Estimates, from a fitted model

# ML-estimated electron work function [electronvolts]; ML-estimated rigidity modulus [GPa]; ML-estimated volume per atom [Å³]; ML-estimated bulk modulus [GPa]
Au₀.₁Ag₀.₉ | 4.35 33 17.00 110
IMg₂P | 4.72 22 26.1 39.9
Ga₁.₇₂Sn₀.₂₆S₂.₅₅Se₀.₄₅ | 5.49 21 23.1 38.5
KLaBi₂Te₂S₃ | 4.45 19 30.4 34.0
CaY2Hg3 | 3.66 28 25.6 58
Pr0.9Y0.1B5.87 | 3.15 100 10.11 169
SiAsS [P2₁3] | 5.12 16 22.7 22.8
Co4Si5 | 4.92 90 12.00 187
La₀.₈₇Sr₀.₁₃B₆ | 2.58 130 10.34 170
HfS₁.₃₈Se₀.₆₂ | 5.37 27 23.2 38.3
CsFe2P2 | 1.55 36 21.1 48.5
Co0.8Ni0.2 | 4.74 80 11.07 185
HB₃.₂N₀.₈ | 4.81 61 8.49 70
Si0.92Ge0.08C | 5.24 190 10.53 215
La₀.₉₁Sr₀.₀₉B₆ | 2.66 130 10.33 171
CaAgSeF | 4.69 31 18.47 64
GaGeSe | 4.88 23 23.7 37.5
Rb₂Na₃Hf₂S₂N₃ | 2.57 28 19.82 51
PbBi₀.₈Sb₁.₂Te₄ | 5.08 20 32.6 39.7
CH₆NSnF₃ | 4.92 8 10.12 15.5
TlCuNbO₃ | 4.39 29 15.13 62
La₀.₅₃Sn₀.₄₇B₆ | 3.81 140 9.68 175
Fe₉Sb₂As₃ | 4.34 38 14.30 107
Na₃C₃N₄ | 4.35 11 15.12 23.2
BaCoSF | 3.34 32 18.94 62
Te₅Rh₂ [C2/c] | 4.91 48 23.8 85
magnesium hexaboride | 4.12 150 8.35 168
SrBi₂O₄ | 4.44 19 18.19 26.5
K₃GdP₂S₈ | 4.49 11 26.2 22.1
CsRu₂In₂ | 2.32 20 27.0 41.6
Rb2KTeI6Cl | 4.73 5.5 42.0 11.9
Ba₂Hf₃Mg₆S₁₄ | 4.72 31 22.5 55